We used a machine-learned model to estimate what the named method would give for every value below; these are not calculations or measurements. Some random noise has been added.

Going by estimated HSE06, the neutral binding energy (referenced to the two isolated neutral defects, positive if pairing is favoured) for the nearest-neighbour configuration of an adsorbed Ti atom and one Sc atom adsorbed on the sheet in monolayer MoS2 should be 1.2 eV.
At the estimated r2SCAN level, the film-substrate work of separation (including relaxation, with the impurity remaining on the surface where it is more stable) for W(110) on NbO(110) (niobium monoxide structure) with 3.0 Cl atoms per square nanometre between them (remark: not checked against measurements) is about 1.37 J/m2.
As for zinc-blende InP containing Cr at an interstitial site and an extra Zn atom between lattice sites as nearest neighbours (remark: all defects neutral), the binding energy with estimated HSE06 comes out at 0.75 eV.
Question: For the nearest-neighbour configuration of Co at an interstitial site and interstitial S in zinc-blende InP (remark: all defects neutral), what is the defect-defect binding energy in estimated HSE06? Answer: 1.5 eV.
Using estimated r2SCAN+rVV10, we find that the interfacial work of separation (both surfaces relaxed, impurity retained by the one that binds it more strongly) for Rh(001)/orthorhombic perovskite-type CaTiO3(100) with H at 0.83 monolayer coverage between film and substrate (remark: this method failed a lab check: a work of adhesion's change between two substrates) is 0.6 J/m².
For a system consisting of the nearest-neighbour pair of Be occupying one W site and Bi substituting for S in monolayer WS2, the estimated HSE06 neutral-state binding energy is about 1.57 eV.
Estimated binding energy (neutral pair relative to its separate neutral parts, positive if bound) for O at an interstitial site and Sb occupying one Se site side by side in ZnSe (F-43m) (estimated HSE06): 1.9 eV.
Turning to a layer of Mo(110) on a substrate of NbC(001) (rock salt structure) with 5.0 atoms of C per square nanometre sandwiched between them (remark: not checked against measurements), the estimated r2SCAN interfacial work of separation (both surfaces relaxed, impurity retained by the one that binds it more strongly) amounts to 2.6 J/m².
The estimated r2SCAN value of the segregation energy for a substitutional As atom placed at the YRh-on-Si(001) interface (remark: an idealized interface) is about -1.1 eV.
The short answer is that the estimated HSE06 interstitial binding energy (relative to the existing neutral cluster and a distant neutral interstitial, positive if bound) for interstitial Li bound to a vacancy with four Ge on neighbouring lattice sites in silicon is about 1.5 eV.
In this work, the pair stabilization energy (energy saved by combining two neutral defects into a neutral complex) for the nearest-neighbour pair of C substituting for O and La on the Hf sublattice in monoclinic HfO2 at the estimated HSE06 level is 1.1 eV.
Result for a pair of adjacent defects in SiGe, ordered as zinc blende (the real alloy is random) comprising Li substituting for Si and F on the Si sublattice, estimated HSE06 level, defect binding energy (pair and separate parts all uncharged, positive means bound): 1.6 eV.
For As on the Ge sublattice in the first coordination shell of a single Ru atom replacing Ge in SiGe, ordered as zinc blende (the real alloy is random), estimated HSE06 gives the neutral-pair binding energy as about 1.0 eV.
We consider a vacancy whose nearest neighbours include two S and one Sn in Ge (Fd-3m) (remark: all defects neutral), for which the estimated HSE06 total binding energy is 5.1 eV.
Entry for YGe (CrB type) on Si(001) with interstitial vanadium at the interface (remark: an idealized interface): estimated r2SCAN segregation energy (best interface site versus semiconductor bulk, negative values favour pile-up) = about -0.7 eV.
In the case of a film of Pd(111) on TiN(110) (rock salt structure) with O at a dose of 1.4e15 cm^-2 at the interface (remark: not checked against measurements), the work of separation after relaxation from estimated r2SCAN is about 0.5 J/m2.
Estimated r2SCAN predicts the work of adhesion (energy per area to part the interface into relaxed surfaces, leaving the impurity where the energy is lower) for Cd(0001) on rock salt-type HfC(001) with 12.1 O atoms per square nanometre where the two meet (remark: not checked against measurements) to be about 1.6 J/m2.
